amorphous Ta37Nb30N20Y13 oxide / ML-r²SCAN+rVV10 (remark: a learned potential made the glass) / density: 5.7 g/cm³
amorphous Si50La37Y13 oxide / ML-r2SCAN meta-GGA (remark: a learned potential made the glass) / predicted gap with tail states: 4.6 eV
β-Al1.25In0.5Ga0.25O3/β-Al0.5In0.25Ga1.25O3 interface, pseudomorphic on β-AlGaO3(001) / an ML model of a dielectric-dependent hybrid+SOC (remark: this method failed a lab check) / electron barrier from the first layer into the second: -0.2 eV
OsY on amorphous HfO2 / ML-r2SCAN meta-GGA (remark: a learned potential made the glass; this method failed a lab check) / effective work function: 3.3 eV
Si0.15625Ge0.78125Sn0.0625/Al0.6875Ga0.3125As on GaAs(001) / ML-HSE06+SOC (remark: this method failed a lab check) / hole barrier from the first layer into the second: 1.0 eV
TiAu4P2 in P42/mnm / ML-r²SCAN, quasi-harmonic to first order / mean linear thermal expansion at 300 K by r2SCAN: 16 10⁻⁶/K
Li2AlSbSe4 in I-42m, #121, europium incorporated on the lithium sublattice / ML-r²SCAN with HSE06 band edges (remark: further charges may be stable) / transition level above valence band (+1/0): 1.7 eV
AgMg2AlS4 in I-42m, #121, migration of the silver vacancy, ion charge: 1, path: the easiest / ML-HSE06 on a learned potential's paths / migration barrier: 1.3 eV